Estimates, from a fitted model

For each compound: ML-estimated bulk modulus [GPa]; ML-estimated melting temperature [K]; ML-estimated atomic volume [Å³ per atom]; ML-estimated Debye temperature [K]
BO4Sb: 85, 1423, 11.00, 503
monoclinic CaS5Si2 (C2/c, monoclinic): 44.4, 1134, 21.5, 348
calcium monohydride: 37.0, 1081, 17.56, 430
Ba2Sc6V4O21: 99, 1804, 13.29, 470
CeW2: 149, 2098, 20.4, 203
Bi2Nd4O9: 84, 1777, 16.41, 300
CTmW: 181, 2584, 15.44, 332
CaCrO2: 119, 2145, 12.11, 524